# Properties predicted by machine learning (not simulated directly)

crystal & space group & system & method & remark & result \\
\hline
tetragonal P4 Si1 Sn1 Zn2 & I-4 & missing P atom (v_P) & ML-DD-RSH-CAM & further charges may be stable & charge-state transition level (0/1-) referenced to the VBM 1.32 eV \\
Y8Fe4Ti4SiAs3N12 & P4mm & - & ML-r²SCAN & - & rigidity modulus 87 GPa \\
(100) tetragonal Ge1 S2 surface & P4_2/ncm & - & ML-r²SCAN & - & E_vac − E_VBM 6.31 eV \\
Cu3MoPd8 & P42/mcm & (101) surface & ML-RPBE & - & CO adsorption energy (RPBE) -1.44 eV \\
FeCoRh4 & P4/mmm & - & ML-r²SCAN & - & Drude plasma energy ħΩ_p 5.55 eV \\
amorphous Ga92H8 oxynitride with 5% N & - & - & ML-r2SCAN with HSE06's shift & a learned potential made the glass; this method failed a lab check & predicted band gap energy by the Tauc method 3.32 eV \\
tetragonal Au7 Ga8 Te1 Zn8 & P-42m & - & ML-r²SCAN & - & B_0 91 GPa \\
K(110) on LiYF4(112) (scheelite structure) & - & - & ML-r2SCAN+rVV10 with HSE06 band edges & - & φ_Bn 1.91 eV \\
YHf2Ni9 & R-3m & (0001) surface & ML-r²SCAN & - & work function φ 3.65 eV \\
PtZn contact on CdSe(000-1) & - & - & ML-r2SCAN with HSE06 band edges & this method failed a lab check & φ_Bn 0.06 eV \\
orthorhombic H3 P1 Si6 & Cmc2_1 & - & ML-HSEsol & - & ε(0) 8.2 \\
hexagonal In2 P2 Sr1 & P6_3/mmc & - & ML-r2SCAN+rVV10 & - & B_0 59 GPa \\